# Properties predicted by machine learning for possibly hypothetical materials (not first-principles results)

Crystal; Functional; Remark; Valence band step from the substrate to the film [eV]
Fm-3m BaF2(111) on Pnma BiCuS2(001); ML-r2SCAN+rVV10 with HSE06 band edges; -; -3.62
BaPdS2(110) covered by ScAuSn(110), fit 2; ML-r2SCAN+rVV10 with HSE06 band edges; -; 1.24
AlGaAs2(001) [zincblende (100)] covered by hexagonal CdS(10-10); ML-r2SCAN+rVV10 with HSE06 band edges; -; -1.14
R-3 MgTiO3(0001) on P3121 Te(10-10); ML-r2SCAN+rVV10 with HSE06 band edges; -; -2.16
La2O2Te(102) covered by CaCO3(0001), fit 2; ML-r2SCAN+rVV10 with HSE06 band edges; -; -3.47
Y6WO12(11-20) covered by hexagonal Si3N4(0001); ML-r2SCAN+rVV10 with HSE06 band edges; -; 1.81
orthorhombic BaTiO3(010) covered by LiB3O5(100); ML-r2SCAN+rVV10 with HSE06 band edges; -; -0.72
I4/mmm SnF4(001) on P63/mmc Na3As(0001); ML-r2SCAN+rVV10 with HSE06 band edges; -; -5.33
Sb2Te2Se(0001) covered by BaF2(110); ML-r2SCAN+rVV10 with HSE06 band edges; -; -3.83
LaN(100) covered by MgRh2O4(100); ML-r2SCAN+rVV10 with HSE06 band edges; -; -1.05
GaAs(110) covered by BaCu2S2(001); ML-r2SCAN+rVV10 with HSE06 band edges; -; -0.17
I4/mmm Na2HgO2(001) on P-3m1 Er2O2Se(0001); ML-r2SCAN+rVV10 with HSE06 band edges; 4f levels left out; -1.49